Output of a DFT surrogate for materials that may not exist:

fcc gold(100) on top of hexagonal tungsten diselenide (0001) was studied in ML-r2SCAN+rVV10 (remark: this method failed a lab check), where its W_sep equals 0.69 J m⁻².
Within ML-DFT (r2SCAN), Sr2Mg6Zn (C2/m) is found to have an E_f of -0.05 eV/atom.
Zr4CuGa(100) surface (No. 124) was studied in an ML model of the study of adsorption in HSE06+D4 (starting from r2SCAN's structures), where its ΔE_ads(CO) at the HSE06-D4 level equals -3.45 eV.
Within ML-r2SCAN with HSE06 band edges, N on S's site in Cu2SiS3 (Cc) (remark: further charges may be stable) is found to have a (-/0) CTL above the VBM of 0.23 eV.
titanium aluminide (101) on a ζ-Fe2N-type dimolybdenum carbide (111) substrate was studied in ML-r2SCAN+rVV10 (remark: this method failed a lab check), where its W_sep equals 3.76 J m⁻².
a GaSb0.5As0.5/gallium arsenide heterostructure (substrate: InAs0.4375P0.5625(001)) was studied in ML-HSE06 + spin-orbit coupling (remark: this method failed a lab check), where its CBO (GaAs − GaAs0.5Sb0.5) equals -0.24 eV.
Within ML-r2SCAN with HSE06's shift, amorphous Ge25Sb12In8Se55 (remark: a learned potential made the glass; this method failed a lab check) is found to have a predicted Tauc band gap of 1.06 eV.
Within ML-r2SCAN+rVV10, TlBiO2(20-1) surface (No. 15) (from the bulk band edges) is found to have an ionisation energy of 4.66 eV.
CsCa6Nb5Ga6Si4O36 (No. 150) was studied in ML-DFT (r2SCAN), where its total (electronic + ionic) dielectric constant equals 18.0.
Within ML-r2SCAN+rVV10, KLiSi10O21 (No. 13) is found to have a CBM effective mass of 0.56 m₀.
ZnTe/Si0.21875Ge0.78125 on GaAs(001) was studied in ML-HSE06 + spin-orbit coupling (remark: this method failed a lab check), where its CBO (Si0.21875Ge0.78125 − ZnTe) equals -0.54 eV.
Within ML-hybrid DFT (HSE06), ZnSi2TaN5 (No. 4) is found to have a predicted Eg of 3.06 eV.